Rough figures, taken from calculations and perturbed at random.

Next is a bilayer with CaI<sub>2</sub> on top of Bi<sub>2</sub>Se<sub>3</sub> (remark: this method failed a lab check: barrier for holes), where approximate r2SCAN+rVV10 with HSE06 band edges puts the hole barrier from the lower sheet into the upper at 1.12 eV.
Going by approximate HSE06 + spin-orbit coupling, the segregation energy from the bulk for C for Si in plane 1 (site 1, with 1 Ti and 4 Si as neighbours) at a contact of amorphous Ti0.50Si0.50 on Si, wide sample 10 should be -0.44 eV.
Estimated electron barrier for Y<sub>5</sub>Ge<sub>3</sub> (0001) on top of GeSb<sub>2</sub>Te<sub>4</sub> (0001) (remark: this method failed a lab check: a barrier's change between two metals on one substrate) (approximate r2SCAN+rVV10 with HSE06 band edges): about 0.3 eV.
Entry for an interstitial fluorine atom at the interface of Al<sub>0.5</sub>Ga<sub>0.5</sub>As grown on (001)-oriented GaAs (1.56×10¹⁴ atoms/cm²): approximate hybrid DFT (HSE06) partition energy (inside Al0.5Ga0.5As less inside GaAs) = about -0.69 eV.
Applied to an amorphous Zr<sub>0.50</sub>Si<sub>0.50</sub> contact on Si (sample 2) with As at void site 2 of the film, next to 4 Zr and 3 Si atoms, approximate HSE06 + spin-orbit coupling gives the segregation energy from the bulk as about -1.8 eV.
As for TiB<sub>2</sub> on a β-Ga<sub>2</sub>O<sub>3</sub> (001) substrate (remark: this method failed its lab check), the hole barrier with approximate r2SCAN with HSE06 band edges comes out at 3.8 eV.
The value we adopt for the approximate r2SCAN+rVV10 with HSE06 band edges conduction offset (film less substrate) of the GaP (110)/La<sub>2</sub>O<sub>2</sub>S (01-11) heterojunction is -0.14 eV.
At the approximate hybrid DFT (HSE06) level, the binding energy (positive if they attract) (between neutral defects) for Na on Cd's site next to P on Te's site in zinc-blende CdTe (F-43m) (remark: the host may rearrange around Na_Cd–P_Te(0); a lower state of Na_Cd–P_Te(0) may be missing) is 1.1 eV.
The approximate hybrid DFT (HSE06) migration barrier (in all three dimensions) for diffusion of interstitial vanadium in InP (indium(III) phosphide) (q=+3, unpaired electrons: 2) (remark: The program warned of excitonic_instability at the lowest form or on the highest hop, so an electronic state may not be the lowest) is about 0.85 eV.
For MoSTe on PtSeTe, the electron barrier from the lower sheet into the upper expected from approximate r2SCAN+rVV10 with HSE06 band edges is about -0.24 eV.
The approximate hybrid DFT (HSE06) number for the valence band offset (Si0.5Ge0.5 less Si) of the interface of Si0.5Ge0.5 on Si(111) (remark: the alloy is an ordered stand-in) is about 0.60 eV.
